Task: estimate the ML-r²SCAN result for glassy tantalum hafnium aluminum oxide (Ta0.88Hf0.08Al0.04O2.42) (remark: a learned potential made the glass).
Answer: static k value 18

Task: estimate the ML-r²SCAN result for glassy ScAlON (45.3 at.% Sc, 3.4 at.% Al, 7.7 at.% O and 43.6 at.% N) (remark: a learned potential made the glass).
Answer: static k value 23

Task: estimate the ML-r²SCAN result for glassy Ge-Se-Ga (44 at.% Se and 8 at.% Ga, balance Ge) (remark: a learned potential made the glass).
Answer: static k value 21

Q: What does ML-r²SCAN give for glassy silicon zirconium gallium germanium oxide (Zr/(Si+Zr+Ga+Ge) = 0.24, Ga/(Si+Zr+Ga+Ge) = 0.21, Ge/(Si+Zr+Ga+Ge) = 0.08) (remark: a learned potential made the glass)?
A: The static k value is 8.

Q: What does ML-r²SCAN give for glassy aluminum niobium hafnium oxide (Al0.78Nb0.19Hf0.03O1.705) (remark: a learned potential made the glass)?
A: The static k value is 12.

Q: What does ML-r²SCAN give for glassy LaTaON (18.1 at.% La, 16.7 at.% Ta, 58.1 at.% O and 7.2 at.% N) (remark: a learned potential made the glass)?
A: The static k value is 22.

Q: What does ML-r²SCAN give for glassy hafnium silicon zirconium aluminum oxide (Si/(Hf+Si+Zr+Al) = 0.22, Zr/(Hf+Si+Zr+Al) = 0.13, Al/(Hf+Si+Zr+Al) = 0.11) (remark: a learned potential made the glass)?
A: The static k value is 14.

Q: What does ML-r²SCAN give for glassy zirconium lanthanum silicon oxide (Zr0.81La0.1Si0.09O1.95) (remark: a learned potential made the glass)?
A: The static k value is 22.

Q: What does ML-r²SCAN give for glassy Te-As-Si (32 at.% As and 15 at.% Si, balance Te) (remark: a learned potential made the glass)?
A: The static k value is 17.

Task: estimate the ML-r²SCAN result for glassy SiAlCaON (30.6 at.% Si, 6.4 at.% Al, 3.2 at.% Ca, 31.1 at.% O and 28.7 at.% N) (remark: a learned potential made the glass).
Answer: static k value 8

Task: estimate the ML-r²SCAN result for amorphous Sb40Al30La23W7 oxide (remark: a learned potential made the glass).
Answer: static k value 15

Task: estimate the ML-r²SCAN result for glassy La-Sc-O (cation ratio La:Sc = 85:15) (remark: a learned potential made the glass).
Answer: static k value 26

Q: What does ML-r²SCAN give for amorphous Si50Al30Ta20 oxynitride with 33% N (remark: a learned potential made the glass)?
A: The static k value is 9.

Q: What does ML-r²SCAN give for glassy tantalum aluminum barium oxide (Al/(Ta+Al+Ba) = 0.25, Ba/(Ta+Al+Ba) = 0.11) (remark: a learned potential made the glass)?
A: The static k value is 15.

Task: estimate the ML-r²SCAN result for glassy calcium lanthanum oxide (Ca0.9La0.1O1.05) (remark: a learned potential made the glass).
Answer: static k value 15

Q: What does ML-r²SCAN give for glassy Ge-As-Te (34 at.% As and 27 at.% Te, balance Ge) (remark: a learned potential made the glass)?
A: The static k value is 25.

Q: What does ML-r²SCAN give for glassy zinc indium tungsten oxide (In/(Zn+In+W) = 0.39, W/(Zn+In+W) = 0.09) (remark: a learned potential made the glass)?
A: The static k value is 16.

Task: estimate the ML-r²SCAN result for glassy aluminum hafnium oxide (Hf/(Al+Hf) = 0.32) (remark: a learned potential made the glass).
Answer: static k value 12

Q: What does ML-r²SCAN give for glassy Al-Se-Sc (29 at.% Se and 27 at.% Sc, balance Al) (remark: a learned potential made the glass)?
A: The static k value is 15.

Q: What does ML-r²SCAN give for glassy tantalum aluminum oxide (Ta0.78Al0.22O2.28) (remark: a learned potential made the glass)?
A: The static k value is 15.

Q: What does ML-r²SCAN give for amorphous Si50Al25B25 oxide (remark: a learned potential made the glass)?
A: The static k value is 4.4.

Q: What does ML-r²SCAN give for glassy BaBSiON (15.8 at.% Ba, 13.7 at.% B, 13.2 at.% Si, 46.4 at.% O and 10.9 at.% N) (remark: a learned potential made the glass)?
A: The static k value is 10.

Task: estimate the ML-r²SCAN result for glassy tantalum titanium oxide (Ta0.84Ti0.16O2.42) (remark: a learned potential made the glass).
Answer: static k value 20

Task: estimate the ML-r²SCAN result for glassy Sb-Te-Ge-Sn (34 at.% Te, 16 at.% Ge and 12 at.% Sn, balance Sb) (remark: a learned potential made the glass).
Answer: static k value 42

Q: What does ML-r²SCAN give for amorphous Si63Al17V17Zr3 oxide (remark: a learned potential made the glass)?
A: The static k value is 5.4.

Q: What does ML-r²SCAN give for glassy HfTiON (31.1 at.% Hf, 5.9 at.% Ti, 40.9 at.% O and 22 at.% N) (remark: a learned potential made the glass)?
A: The static k value is 25.

Q: What does ML-r²SCAN give for glassy Te-Se-Si-S (27 at.% Se, 23 at.% Si and 19 at.% S, balance Te) (remark: a learned potential made the glass)?
A: The static k value is 9.

Task: estimate the ML-r²SCAN result for glassy bismuth hafnium niobium oxide (Hf/(Bi+Hf+Nb) = 0.23, Nb/(Bi+Hf+Nb) = 0.21) (remark: a learned potential made the glass).
Answer: static k value 26

Q: What does ML-r²SCAN give for glassy Ti-Hf-O (cation ratio Ti:Hf = 90:10) (remark: a learned potential made the glass)?
A: The static k value is 31.

Q: What does ML-r²SCAN give for glassy hafnium silicon aluminum strontium oxide (Si/(Hf+Si+Al+Sr) = 0.29, Al/(Hf+Si+Al+Sr) = 0.21, Sr/(Hf+Si+Al+Sr) = 0.13) (remark: a learned potential made the glass)?
A: The static k value is 11.

Q: What does ML-r²SCAN give for amorphous Al57Zr19Mg19Co5 oxide (remark: a learned potential made the glass)?
A: The static k value is 12.

Task: estimate the ML-r²SCAN result for glassy IGZO (Zn:Ga:In = 76:17:7) (remark: a learned potential made the glass).
Answer: static k value 12